Estimated by a model fitted to DFT

SrHg (100)/RuSi (110) stack
functional: estimated r2SCAN+rVV10
remark: this method failed a lab check: work of separation
ideal work of separation (W_sep): 2.3 J m⁻²

Pm-3m Pd3Sn(110) on Im-3m Na(111)
functional: estimated r2SCAN+rVV10
ideal work of separation (W_sep): 1.8 J m⁻²

AlInP2 (100) [zincblende (110)]/InSe (0001) [P-6m2] stack
functional: estimated r2SCAN+rVV10
ideal work of separation (W_sep): 0.2 J m⁻²

Ir(111) on N-ended TaN(0001) (tungsten carbide structure)
functional: estimated r2SCAN+rVV10
remark: this method has passed no lab check, and failed one on pairs that react
separation work: 2.5 J m⁻²

P-3m1 SnS2(0001) on Pnma SrV2O6(001)
functional: estimated r2SCAN+rVV10
ideal work of separation (W_sep): 0.2 J m⁻²

W2B (101)/Cs (110) stack
functional: estimated r2SCAN+rVV10
ideal work of separation (W_sep): 1 J m⁻²

IrGe4 (10-11)/AlSb (100) stack
functional: estimated r2SCAN+rVV10
remark: this method failed a lab check: work of separation
ideal work of separation (W_sep): 1.3 J m⁻²

CuAl (10-1)/Cr2AlC (0001) stack
functional: estimated r2SCAN+rVV10
ideal work of separation (W_sep): 4 J m⁻²

NiAl (111)/Ti2AlN (0001) stack
functional: estimated r2SCAN+rVV10
ideal work of separation (W_sep): 4.6 J m⁻²

Fd-3m CoCr2O4(110) on Fm-3m Rb2Se(110)
functional: estimated r2SCAN+rVV10
ideal work of separation (W_sep): 1.2 J m⁻²

PrPt2 (110)/NbB2 (0001) stack
functional: estimated r2SCAN+rVV10
ideal work of separation (W_sep): 4.3 J m⁻²

BaAgP (0001)/AlSb (111)A stack
functional: estimated r2SCAN+rVV10
ideal work of separation (W_sep): 0.8 J m⁻²

F-43m ZnS(110) on F-43m BAs(110)
functional: estimated r2SCAN+rVV10
ideal work of separation (W_sep): 0.8 J m⁻²

I4/mmm Ca4P2O(001) on P42/mcm AgTaF6(001)
functional: estimated r2SCAN+rVV10
ideal work of separation (W_sep): 1.3 J m⁻²

YB12 (110)/rhombohedral LaAlO3 (10-14) stack
functional: estimated r2SCAN+rVV10
remark: this method failed a lab check: work of separation
ideal work of separation (W_sep): 2.4 J m⁻²

CuPd (110) deposited on MgWO4 (−111)
functional: estimated r2SCAN+rVV10
remark: this method failed a lab check: a work of adhesion's change between two substrates
separation work: 0.9 J m⁻²